Machine-learning estimates, not calculations

* alpha-quartz SiO2 [P3221], first-neighbour pair formed by a vacant Si site and interstitial Na: ML-estimated HSE06 pair binding energy (v_Si(0) + Na_i(+1) → v_Si–Na_i(+1)) 0.27 eV
* CdTe [F-43m], Pd in interstitial configuration with charge 0, zinc-blende: estimated r2SCAN long-range migration barrier 0.41 eV